Machine-learning estimates, not calculations

estimated r2SCAN+rVV10 predicts that P63/mmc RhTe(10-10) on P63/mmc Mg(0001) has a separation work of 1.3 J/m^2.
estimated r2SCAN+rVV10 predicts that ZrSi (001) [Cmcm] on a PrH2 (111) [Fm-3m] substrate has a separation work of 1.7 J/m^2.
estimated r2SCAN+rVV10 predicts that Sb2TeSe2 (0001) [R3m] on a HfO2 (110) [Pca2_1] substrate has a separation work of 0.5 J/m^2.
estimated r2SCAN+rVV10 gives Ta5Si3 (211) [I4/mcm] on a NiGe (001) [Pnma] substrate a separation work of 3.5 J/m^2.
estimated r2SCAN+rVV10 predicts that BaTiF6 (11-20) [R-3m] on a Rb2PbCl6 (111) [Fm-3m] substrate has a separation work of 0.3 J/m^2.